ML estimates for materials that may not exist.

With ML-r2SCAN meta-GGA, we obtain for HfNi6Zn [Pmm2] a predicted band gap of 0.00 eV.